Zn$_3$Se$_2$Cl$_2$ [P6$_1$22, no. 178] by ML-hybrid DFT (HSE06) → birefringence 0.09